## Hf6PtGa2 (space group #189)
ML-r2SCAN meta-GGA results
formation energy: -0.57 eV per atom

## KAg2VO4 (space group #2)
ML-r2SCAN+rVV10, averaged at 300 K results
mean hole mass: 1.86 mₑ

## YScSb (space group #129)
ML-r2SCAN meta-GGA results
resistivity at 300 K: 40.6 μΩ cm

## Ir (001)/Ni2Si (210) interface
ML-r2SCAN+rVV10 results
remark: this method failed a lab check
work of separation: 4.95 J/m²

## Au (001)/LaGaO3 (010) interface
ML-r2SCAN+rVV10 results
remark: this method failed a lab check
work of separation: 1.49 J/m²

## Cs2ZnHfSe4 (space group #2)
ML-r2SCAN+rVV10 results
mean lattice thermal conductivity with one isotope of each element at 300 K by the Boltzmann equation in r2SCAN: 0.48 W/(m K)

## amorphous HfO2-Al2O3-SiO2 (17.6 mol% Al2O3 and 8.2 mol% SiO2, balance HfO2)
ML-r2SCAN with HSE06's shift results
remark: a learned potential made the glass; this method failed a lab check
predicted Tauc gap: 5.68 eV

## Li4ZnP2 (space group #186), Li_Zn center
ML-HSE06 hybrid DFT results
remark: further charges may be stable
transition level above valence band (+1/0): 0.01 eV